ML estimates for materials that may not exist (not first-principles results)

ML-r2SCAN+rVV10 run on amorphous silicon zirconium oxynitride (Zr/(Si+Zr) = 0.28, N/(N+O) = 0.26) (remark: a learned potential made the glass) finished: Young's modulus (Y) = 109 GPa
ML-r2SCAN run on amorphous Hf61Ta30La9 oxide (remark: a learned potential made the glass) finished: zero-frequency dielectric constant = 20
ML-RPBE run on As2Te4Zr5(0001) slab (No. 166) finished: C adsorption energy (RPBE) = 4.6 eV
ML-r2SCAN run on amorphous Ga61In39 oxide (remark: a learned potential made the glass) finished: zero-frequency dielectric constant = 13
ML-r2SCAN run on GeLa2NV (No. 123) finished: estimated bandgap energy = 0.0 eV
ML-r2SCAN run on NbIr on ZnTe(001) finished: γ_int = 1.2 J/m²
ML-BEEF-vdW, on RPBE's structures run on Cs3Cr7O12 (C2/m), (100) surface finished: E_ads of HCOO (BEEF-vdW) = -1.9 eV
ML-r2SCAN run on Co3TcTi12W4 (No. 12) finished: formation energy per atom = -0.1 eV atom⁻¹